| compound | symmetry | functional | resistivity–mean free path product (ρλ) [×10⁻¹⁶ Ω m²] |
|---|---|---|---|
| Au6La12Pt | R-3 | ML-r²SCAN | 35.8 |
| Ca2MnInIrSe7 | P-6m2 | ML-r²SCAN | 86 |
| Fe2Ge4Ho3 | C2/m | ML-r²SCAN | 39.3 |
| Ba5Ga4Zn | P4/mmm | ML-r²SCAN | 19.5 |
| Zr2Ti4AgGe3 | P-4m2 | ML-r²SCAN | 26.7 |
| W2Mn3Ge2 | R3m | ML-r²SCAN | 26.1 |
| Sc2MoGaC2 | P63/mmc | ML-r²SCAN | 19.0 |
| SrAg2Hg | Fm-3m | ML-r²SCAN | 13.0 |
| MgCo2Sc4 | R-3m | ML-r²SCAN | 21.0 |
| YNb6Ge6 | Immm | ML-r²SCAN | 32.3 |
| Al2O10OsRuZr | Cm | ML-r²SCAN | 98 |
| Al3Fe8In | P3m1 | ML-r²SCAN | 14.8 |
| LaRh2Zr | Fm-3m | ML-r²SCAN | 11.0 |
| AgAl4Ni2Zr | I4/mmm | ML-r²SCAN | 14.3 |
| Fe8La3Mg | R3m | ML-r²SCAN | 27.1 |
| Bi3Co2Ni | Pmma | ML-r2SCAN+rVV10 | 19.4 |
| CuHgSTe | R3m | ML-r²SCAN | 19.9 |
| MnCoAl | P4/nmm | ML-r²SCAN | 17.4 |
| Ni5RuY6 | Cmmm | ML-r²SCAN | 12.7 |
| FeTiZn4 | F-43m | ML-r²SCAN | 43.3 |
| LaPd2Si2 | I4/mmm | ML-r²SCAN | 12.0 |
| CaMgCu2As2 | R-3m | ML-r²SCAN | 144 |
| Ca3OY | Pmm2 | ML-r2SCAN+rVV10 | 39.4 |
| MnBe | P-3m1 | ML-r²SCAN | 17.2 |